| compound | method | interfacial dipole [eV] |
|---|---|---|
| TeO3 (0001) covered by PtF4 (010), lattice match 2 | ML-r²SCAN+rVV10 | 1.19 |
| Cr2O3 (0001) covered by SrCO3 (100) | ML-r²SCAN+rVV10 | -0.27 |
| hexagonal BN (0001) covered by MnO2 (100), lattice match 2 | ML-r²SCAN+rVV10 | 0.89 |
| KBr (100) covered by FeSe2 (101) | ML-r²SCAN+rVV10 | 0.69 |